Calculated results with some random noise added

Within approximate DFT-HSE06, Al on Hf's site next to Ba on Hf's site in monoclinic HfO2 in P21/c (remark: the host may rearrange around Al_Hf–Ba_Hf(0); the host may rearrange around Ba_Hf(0)) is found to have a binding energy for Al_Hf (q = 0) + Ba_Hf (q = 0) ⇌ (Al_Hf-Ba_Hf) (q = 0) (positive if bound) of 1.72 eV.
Within approximate DFT-HSE06, the Cl_S–Hᵢ pair in 2H-tungsten disulphide in P6₃/mmc, no. 194 is found to have a binding energy for Cl_S (q = +1) + Hᵢ (q = +1) ⇌ (Cl_S-Hᵢ) (q = +2) (positive if bound) of 0.17 eV.
Au on Si's site next to interstitial Li in diamond cubic Si in Fd-3m was studied in approximate DFT-HSE06, where its (1+/0) defect level above the top of the valence band equals 0.03 eV.
The Cd_Ga–Si_Ga pair in zinc-blende gallium(III) phosphide in F-43m, no. 216 was studied in approximate DFT-HSE06, where its binding energy for neutral defects (positive if bound) equals 2.67 eV.
Ti migration by the interstitial mechanism in BeO in P63mc (wurtzite, charge +4) was studied in approximate DFT-r2SCAN (remark: In r2SCAN another form that isn't compact lies up to 0.1 eV below the one that the barrier counts from), where its migration energy in the (0 0 1) plane equals 2.08 eV.
Ga on Al's site next to Y on Al's site in wurtzite AlN in P63mc was studied in approximate DFT-HSE06, where its binding energy for Ga_Al (q = 0) + Y_Al (q = 0) ⇌ (Ga_Al-Y_Al) (q = 0) (positive if bound) equals 0.46 eV.
Within approximate DFT-HSE06, Mo on In's site next to Zn on In's site in bixbyite In2O3 in Ia-3 is found to have a (2+/1+) defect level above the top of the valence band of 1.72 eV.
Within approximate DFT-HSE06, the Va_Cd–Va_Te pair in zinc-blende cadmium telluride in F-43m, no. 216 is found to have a binding energy for Va_Cd (q = -2) + Va_Te (q = +2) ⇌ (Va_Cd-Va_Te) (q = 0) (positive if bound) of 1.75 eV.